Estimates, from a fitted model

ML-estimated characteristic Debye temperature [K]:
KIn6As3Se5: 180
La3B6Ir8: 360
BH5C5BrFO2: 240
La3Li4Se13: 230
GeSnTe3: 150
GdSi3BrO7: 390
Ba0.2Sr0.8GaGe: 260
Ta2AsC: 420
Mg6Co3Ge4Te12Se4: 200
Ca2PbSnS4: 270
YPtP: 290
BaDyP2O5: 340
SrNiP3 (space group No. 107): 390
Ba0.0876Sr2.8324Ge1.02Te2: 210
ZrSmIn4I2Br: 160
Mn6V3Cr: 450
Ir0.98Ru0.02O2: 430
ZrPNi4: 410
Sr8Ga26.15Si19.85: 330
In0.8Pd1.2: 240
Ni4Sb7.1Sn4.9: 250
Nb0.26Mo0.74B2: 730
LaFeAs0.1P0.9O: 360
Fe4CoPSi2: 520